# Estimates from a network trained on simulations for possibly hypothetical materials

Crystal & Theory & Remark & E$_{c}$(second layer) - E$_{c}$(first layer) [eV] \\
\hline
GaAs0.125Sb0.875/In0.4375Al0.5625As on InP0.6875Sb0.3125(001) & ML-HSE06 + spin-orbit coupling & this method failed a lab check & -0.07 \\